crystal  space group  system  method  ionization energy [eV]
CdZnSrGe$_2$S$_6$O  P$\bar{1}$  (01$\bar{1}$) face, from the bulk band edges  ML-r2SCAN meta-GGA  6.6
BiAsS3  Pnma  (101) surface, from the bulk band edges  ML-HSE06 hybrid DFT  6.1
PtHgMgO$_4$  Imma  (001) face, from the bulk band edges  ML-r2SCAN meta-GGA  5.6
GaCuO$_3$  R$\bar{3}$  (01$\bar{1}$2) face, from the bulk band edges  ML-HSE06 hybrid DFT  7.5